Surrogate-model predictions

ML-HSE06 gives the Fᵢ–Y_Si complex in α-quartz SiO₂ an Eb for Y_Si⁰ + Fᵢ⁰ -> (Y_Si-Fᵢ)⁰ (energy cost of separating the pair) of 1.78 eV.
surrogate HSE06 gives the Sn_Mg–La_Mg complex in MgO an Eb for Fermi energy at the valence band edge (energy cost of separating the pair) of -0.81 eV.
surrogate HSE06 gives Ru migration by the interstitial mechanism in BN (P63/mmc) (hexagonal, charge 0) a migration barrier of 0.37 eV.
ML-HSE06 predicts that the Oᵢ–Na_Hf complex in monoclinic HfO₂ (P2₁/c, monoclinic) has an Eb for Na_Hf¹⁻ + Oᵢ¹⁺ -> (Na_Hf-Oᵢ)⁰ (energy cost of separating the pair) of 1.81 eV.
ML-predicted HSE06 predicts that O on C's site next to interstitial Na in 4H-SiC (P63mc) has an Eb for O_C²⁺ + Naᵢ¹⁺ -> (O_C-Naᵢ)³⁺ (energy cost of separating the pair) of -0.95 eV.
ML-HSE06 gives N on O's site next to Sn on Zn's site in wurtzite ZnO (P63mc) an Eb for neutral defects (energy cost of separating the pair) of 2.73 eV.
ML-HSE06 predicts that the P_Zr–N_O complex in m-ZrO₂ has an Eb for N_O¹⁻ + P_Zr¹⁻ -> (N_O-P_Zr)²⁻ (energy cost of separating the pair) of 0.22 eV.
ML-r²SCAN predicts that interstitial vanadium diffusion in InP (q = +1) has a migration barrier of 1.04 eV.
estimated HSE06 predicts that the F_O–Ca_La complex in hexagonal La₂O₃ (remark: shallow levels aren't counted) has a (1+/0) thermodynamic transition level above the valence band edge of 0.54 eV.
surrogate HSE06 predicts that the Mn_Sr–Al_Sr complex in antiferrodistortive SrTiO₃ (remark: shallow levels aren't counted) has a (3+/2+) thermodynamic transition level above the valence band edge of 0.73 eV.
ML-predicted HSE06 gives Li on Al's site next to Mg on Al's site in θ-Al2O3 (C2/m) an Eb for neutral defects (energy cost of separating the pair) of 0.77 eV.
ML-HSE06 predicts that Zr on Ga's site next to a vacancy of Sb in zinc-blende GaSb (F-43m) has an Eb for Fermi energy at mid-gap (energy cost of separating the pair) of 0.81 eV.
estimated HSE06 gives Al on Ti's site next to interstitial K in anatase TiO2 (I41/amd) an Eb for Fermi energy at mid-gap (energy cost of separating the pair) of 0.32 eV.
ML-estimated HSE06 gives the Cl_O–C_O complex in bixbyite In₂O₃ (remark: shallow levels aren't counted) a (3+/1+) thermodynamic transition level above the valence band edge of 2.39 eV.
ML-HSE06 gives the Si_N–Be_Ga complex in GaN an Eb for Be_Ga¹⁻ + Si_N¹⁺ -> (Be_Ga-Si_N)⁰ (energy cost of separating the pair) of 1.37 eV.
estimated HSE06 predicts that interstitial Ta (Taᵢ) diffusion in tetragonal SnO (q = +5) has a migration barrier of 1.51 eV.
ML-HSE06 predicts that the W_Si–S_O complex in sinoite (Si₂N₂O) (remark: shallow levels aren't counted) has a (2+/1+) thermodynamic transition level above the valence band edge of 2.11 eV.
ML-HSE06 gives the Naᵢ–Hᵢ complex in diamond (C) (remark: shallow levels aren't counted) a (1+/0) thermodynamic transition level below the conduction band edge of 3.03 eV.
ML-HSE06 predicts that the v_O–C_O complex in alpha-BeO (remark: shallow levels aren't counted) has a (2+/1+) thermodynamic transition level above the valence band edge of 2.64 eV.
ML-estimated HSE06 predicts that the v_B–Al_B complex in c-BAs has an Eb for Al_B⁰ + v_B⁰ -> (Al_B-v_B)⁰ (energy cost of separating the pair) of 0.44 eV.
estimated HSE06 gives the v_O–O_Ga complex in beta-Ga₂O₃ (C2/m, monoclinic) an Eb for Fermi level at the host's own trapped hole's level (energy cost of separating the pair) of -0.04 eV.
ML-estimated HSE06 predicts that the O_Ge–Na_Ge complex in alpha-quartz GeO₂ (P3₁21, trigonal) has an Eb for Na_Ge²⁻ + O_Ge⁰ -> (Na_Ge-O_Ge)²⁻ (energy cost of separating the pair) of 2.39 eV.
estimated HSE06 gives the Crᵢ–Te_As complex in GaAs an Eb for Fermi energy at mid-gap (energy cost of separating the pair) of -0.16 eV.
ML-HSE06 gives the P_Al–Br_N complex in AlN an Eb for Br_N⁰ + P_Al²⁻ -> (Br_N-P_Al)²⁻ (energy cost of separating the pair) of 2.59 eV.
ML-HSE06 gives the As_Si–Ag_Si complex in Si an Eb for Fermi energy at mid-gap (energy cost of separating the pair) of 0.84 eV.
ML-predicted HSE06 gives the Mnᵢ–v_Se complex in 2H-WSe₂ an Eb for neutral defects (energy cost of separating the pair) of 2.19 eV.
surrogate HSE06 gives interstitial Pt (Ptᵢ) diffusion in ZnSe (q = +1) a migration barrier of 0.37 eV.
estimated r²SCAN gives interstitial Co (Coᵢ) diffusion in ZnTe (q = +1) a migration barrier of 0.43 eV.
ML-estimated HSE06 predicts that the Mg_Ce–F_O complex in ceria (CeO₂) has an Eb for F_O¹⁺ + Mg_Ce²⁻ -> (F_O-Mg_Ce)¹⁻ (energy cost of separating the pair) of 0.64 eV.
ML-r²SCAN predicts that interstitial B (Bᵢ) diffusion in AlAs (q = +3) has a migration barrier of 1.16 eV.
ML-HSE06 gives Co migration by the interstitial mechanism in CdTe (F-43m) (zinc-blende, charge -1) a migration barrier of 0.62 eV.
ML-HSE06 predicts that interstitial Cr (Crᵢ) diffusion in bulk 2H-WS₂ (q = 0) has a migration barrier of 1.1 eV.